Compound, Symmetry, Case, Theory, Defect formation energy [eV]
Rh2In(AsO4)3, "Imma, #74", "neutral point defect V_O, O-rich limit", ML-DFT-r2SCAN, 2.3
In2Al3O8, "C2/m, #12", "neutral point defect V_O, O-rich limit", ML-DFT-r2SCAN, -0.2
double perovskite Ba2LuTaO6, -, "neutral point defect V_O, O-rich limit", ML-DFT-HSE06, 6.9
La2Ru2Al, "C2/c, #15", "neutral point defect V_Al, Al-rich limit", ML-DFT-r2SCAN, 3.0
Nb4NAl2, "Cmmm, #65", "neutral point defect V_Al, Al-rich limit", ML-DFT-r2SCAN, 3.1
Mg2VP3, "Cmc2_1, #36", "neutral point defect Vac_P, P-rich limit", ML-DFT-r2SCAN, 2.3
VCrBC, Cmcm, "neutral C vacancy, C-rich", ML-DFT-r2SCAN, 0.9
Bi2Sb2Te3, "R-3m, #166", "neutral point defect V_Te, Te-rich limit", ML-r2SCAN+rVV10, 1.7